Predictions of a model fitted to DFT for materials that may not exist (not simulated directly)

Formula, Method, Remark, Effective work function [eV]
"largely disordered AuSr/HfO2 gate stack, with 4.5 O/nm² at the interface", ML-r²SCAN, a learned potential made the glass; this method failed a lab check, 3.79
Zr3Y on amorphous ZrO2 with 7 O/nm² between them, ML-r²SCAN, a learned potential made the glass; this method failed a lab check, 3.51
Zr3Mn/Al2O3 gate stack, ML-r²SCAN, a learned potential made the glass; this method failed a lab check, 3.65
Ni3Mn/ZrO2 gate stack, ML-r²SCAN, a learned potential made the glass; this method failed a lab check, 4.34
FeAg/ZrO2 gate stack, ML-r²SCAN, a learned potential made the glass; this method failed a lab check, 4.04
Ir3Al/HfSiO4 gate stack, ML-r²SCAN, a learned potential made the glass; this method failed a lab check, 4.74
BeRu/Al2O3 gate stack, ML-r²SCAN, a learned potential made the glass; this method failed a lab check, 4.24
"Nb3Mg/HfSiO4 gate stack, with 4.5 O/nm² at the interface", ML-r²SCAN, a learned potential made the glass; this method failed a lab check, 3.93
largely disordered LuTa/Al2O3 gate stack, ML-r²SCAN, a learned potential made the glass; this method failed a lab check, 3.41
crystalline V3LuB4/ZrO2 gate stack, ML-r²SCAN, a learned potential made the glass; this method failed a lab check, 3.82
Ca3Zn on amorphous Al2O3 with 7 O/nm² between them, ML-r²SCAN, a learned potential made the glass; this method failed a lab check, 3.27
largely disordered Pd3Lu/ZrO2 gate stack, ML-r²SCAN, a learned potential made the glass; this method failed a lab check, 4.10